compound; symmetry; functional; E_ad of C using RPBE [eV]
(103)-oriented Ca₈Al₂Bi surface; Immm, #71; ML-RPBE; 2.20